Estimates, from a fitted model

# ML-estimated band gap [electron-volts]; ML-estimated linear thermal expansion coefficient [10⁻⁶/K]; ML-estimated high-frequency dielectric constant; ML-estimated dielectric constant
TeMo3S7I6 = 1.27 24 7.1 9.3
CdNa2O4Sn = 3.47 15 3.53 10.9
NdP0.9V0.1O4 = 3.75 7.6 3.23 10.7
EuSr2P2 = 1.12 15 8.0 16.5
KTi2SbO6 = 3.17 10 4.67 69
BiOBr0.15Cl0.85 = 3.14 20 5.8 46.3
Sn3P4 = 0.87 11 14.8 23.7
Dy6MgSi2Se13.9S0.1 = 2.04 12 7.1 16.0
Cs4WO5 = 3.86 24 3.14 10.2
Gd4GaSb0.8P0.2S9 = 2.41 12 6.9 18.0
Mg2CuCl2O2 = 2.36 16 3.65 7.0
PrVTe2O8 = 2.63 11 4.77 21.8
Y12TiO20 = 4.77 8 3.73 15.0
CsTiPO5 = 3.30 9 3.46 17.1
Rb3Ag9(AsS4)4 = 2.16 17 5.4 9.3
RbCd4Al5O12 = 3.65 5.6 3.12 9.6
Cu0.73Ag1.27ZnSnS4 = 1.58 7.8 6.8 9.9
ErCeSe3 = 1.11 13 8.2 19.6
Sc0.02Y0.98N = 1.78 9 8.7 72
Os0.1P0.9 = 0.83 7.6 13.4 16.5
cubic Pb0.97Sn0.03O [Fm-3m] = 2.27 19 6.5 27.9
GeTl2Se3 = 1.40 18 8.2 20.8
antimony pentaselenide = 1.29 20 12.5 51
Ba0.4Cd0.6Te = 1.80 15 7.7 15.3